A fitted model's guesses (not simulated directly)

hexagonal BaBeGeO4 [P6_3]
functional: ML-HSE06
predicted band gap: 5.82 eV

Na3AgO2(011)/MgCl2(0001)
functional: ML-r2SCAN+rVV10 with HSE06 band edges
valence offset (film less substrate): 5.70 eV

MoPd electrode on Al2O3
functional: ML-r²SCAN
remark: a learned potential made the glass; this method failed a lab check
effective work function: 4.58 eV

CuZn(110)/PdS2 monolayer junction
functional: ML-r2SCAN+rVV10 with HSE06 band edges
remark: this method failed a lab check
electron barrier: 0.60 eV

tetragonal Ag2CdSiTe4 [I-42m], neutral vacant cadmium site, Cd-rich
functional: ML-r2SCAN+rVV10
formation energy: 1.58 eV

orthorhombic PrAuZn [Pnma]
functional: ML-r²SCAN
mean linear thermal expansion at 300 K: 14.8 ppm/K

(01-12)-oriented rhombohedral Fr4ZnP2 surface [R-3m], from the bulk band edges
functional: ML-r²SCAN
ionization energy: 2.00 eV

amorphous Si-Sr-O-N (cation ratio Si:Sr = 87:13, N/(N+O) = 0.19)
functional: ML-r2SCAN+rVV10
remark: a learned potential made the glass
Young's modulus: 86 GPa

HfCuZr [I4/mmm]
functional: ML-PBEsol
predicted band gap: 0.00 eV

monoclinic Rb2Li3I5 [C2/m]
functional: ML-r2SCAN+rVV10
shear modulus: 7.6 GPa

LuScO2I2 [Pmm2], Sc migration by the interstitial mechanism, charge: 2, path: the easiest
functional: ML-HSE06 on a learned potential's paths
migration barrier: 1.53 eV

AgW electrode on SiO2
functional: ML-r²SCAN
remark: a learned potential made the glass; this method failed a lab check
effective work function: 3.88 eV

hexagonal NdTa7O19 [P-6c2], neutral vacant oxygen site, O-rich
functional: ML-r²SCAN
formation energy: 4.85 eV

TaO2(100)/PdF4(100) stack
functional: ML-r2SCAN+rVV10
remark: this method failed a lab check
work of separation: 4.51 J/m²

crystalline ReTi on amorphous Al2O3 with 2 O/nm² between them
functional: ML-r²SCAN
remark: a learned potential made the glass; this method failed a lab check
effective work function: 4.11 eV

(100)-oriented monoclinic HfTi2NbC4 surface [P2/m]
functional: ML-RPBE
adsorption energy of O by RPBE: 0.33 eV

hexagonal LaMg2 [P6_3/mmc], magnesium vacancy migration, path: the easiest
functional: ML-r2SCAN on a learned potential's paths
migration barrier: 0.42 eV

PtF4(100)/SiC(110) [F-43m]
functional: ML-r2SCAN+rVV10 with HSE06 band edges
valence offset (film less substrate): -0.60 eV

Zr2TaGe2 [P4/mbm], (111) surface
functional: ML-r²SCAN
work function: 4.20 eV

monoclinic ScZr5N6 [C2/m]
functional: ML-r²SCAN
plasma frequency: 6.97 eV

CaGdTaO6 [P42nm]
functional: ML-r2SCAN+U and HSE06
electronic permittivity: 3.94

(122)-oriented orthorhombic BaGa2O4 surface [Ama2]
functional: ML-r²SCAN
ionization energy: 5.34 eV

orthorhombic Sr3Ga4O9 [Cmm2]
functional: ML-r2SCAN0
remark: without LO-TO splitting
highest zone-center phonon: 807 cm⁻¹

VNi3 on In2AsP(001)
functional: ML-r2SCAN with HSE06 band edges
remark: this method failed a lab check
electron barrier: 0.02 eV

cubic Zn8Se7Te [F-43m]
functional: ML-r²SCAN
remark: without LO-TO splitting
highest zone-center phonon: 226 cm⁻¹

monoclinic LaSb3Te6 [P2_1/m], tellurium vacancy migration, ion charge: 1, path: the easiest
functional: ML-HSE06 on a learned potential's paths
migration barrier: 0.87 eV

orthorhombic Mg3AuIn [Amm2]
functional: ML-r²SCAN
bulk modulus: 57 GPa

NbRh3/β-Ga2O3(001) Schottky junction
functional: ML-r2SCAN with HSE06 band edges
remark: this method failed a lab check
electron barrier: 0.55 eV

amorphous Si48As20Se27Zr5
functional: ML-r²SCAN
remark: a learned potential made the glass
static dielectric constant: 11.4

monoclinic Ca15Bi32MgO64 [C2/m]
functional: ML-r2SCAN+rVV10
predicted band gap: 2.06 eV

triclinic ZrMnV2Zn4Se9 [P-1], vanadium interstitial migration, ion charge: 2, path: the easiest
functional: ML-r2SCAN on a learned potential's paths
migration barrier: 1.03 eV

NbO/Si(110) Schottky junction, with Ir segregated at the interface
functional: ML-r2SCAN with HSE06 band edges
remark: this method failed a lab check
electron barrier: 0.50 eV